A fitted model's guesses for real and hypothetical materials (not first-principles results)

crystal  symmetry  case  theory  remark  result
calcium hexafluorosilicate  Fmm2  -  ML-r2SCAN meta-GGA  without LO-TO splitting  highest phonon wavenumber at q = 0 (without LO–TO splitting) 786 cm⁻¹
YTa<sub>7</sub>Nb<sub>7</sub>ReO<sub>40</sub>  Cm  (010) facet  ML-r2SCAN meta-GGA  -  ionization potential 7.35 eV
interface of InAlP (In content 31.25%) with AlAsP (P content 6.25%) grown on Ge(001)  -  -  ML-HSE06 with spin–orbit coupling  this method failed a lab check  valence band step from the second layer to the first layer -0.22 eV
SrZnTe<sub>2</sub>  Pca2<sub>1</sub>  -  ML-r2SCAN meta-GGA  -  ΔH<sub>f</sub> -1.20 eV per atom
Al<sub>2</sub>CTe  Pna2<sub>1</sub>  (100) facet  ML-RPBE  -  E<sub>ad</sub> of N using RPBE 0.05 eV
TmAgS<sub>2</sub>  P-42<sub>1</sub>m  -  ML-r²SCAN and r²SCAN+rVV10  -  static dielectric constant κ 15.7
Ca<sub>2</sub>Ga<sub>2</sub>Se<sub>2</sub>Te<sub>3</sub>  Pbca  (001) facet  ML-r2SCAN meta-GGA  -  E<sub>surf</sub> 0.31 J m-2
antiperovskite Ti<sub>3</sub>InN (100)/tetragonal Sr<sub>3</sub>Ti<sub>2</sub>O<sub>7</sub> (001), coincidence cell 2  -  -  ML-r²SCAN+rVV10  this method failed a lab check  W<sub>sep</sub> 1.90 J m-2